1. NaTbSe2 [#166]: ML-r2SCAN and r2SCAN+rVV10 refractive index anisotropy (Δn) 0.303
2. Y3Fe2Ga3O12 [#230]: ML-r2SCAN+U and HSE06 refractive index anisotropy (Δn) 0.000
3. Eu2SiS4 [P21/m]: ML-HSE06 refractive index anisotropy (Δn) 0.065
4. BaSc4S7 [#8]: ML-HSE06 refractive index anisotropy (Δn) 0.112